Surrogate-model predictions

Within ML-r2SCAN+rVV10, cubic ZrB12(100) on a tetragonal CoPt(001) substrate is found to have a separation work of 4.98 J/m2. Pm-3m ZrIr3(100) on I213 Hg3S2Cl2(100) was studied in ML-r2SCAN+rVV10 (remark: this method failed a lab check: work of separation), where its separation work equals 3.05 J/m2. Within ML-r2SCAN+rVV10, Fm-3m VN(100) on I4/mcm Hf2Ge(211) is found to have a separation work of 2.93 J/m2. Pm-3m ScPd3(100) on Fm-3m LiF(100) was studied in ML-r2SCAN+rVV10 (remark: this method failed a lab check: work of separation), where its separation work equals 0.9 J/m2.